# Approximate values from a learned model for known or invented materials (not simulated directly)

formula & space group & system & method & surface energy γ [J/m²] \\
\hline
Sn8Se7S & Imm2 & (100) surface & ML-r2SCAN meta-GGA & 0.18 \\
PdCu4Zn4 & I4/mmm & (001) surface & ML-DFT (PBEsol) & 1.47 \\
In1 Ni3 S2 Sn1 & C2/m, no. 12 & (1 1 1) surface plane & ML-r2SCAN+D4 & 0.80 \\
Cd1 Cu1 O8 Pu2 & Cmmm, no. 65 & (1 0 1) surface plane & ML-r2SCAN meta-GGA & 0.64 \\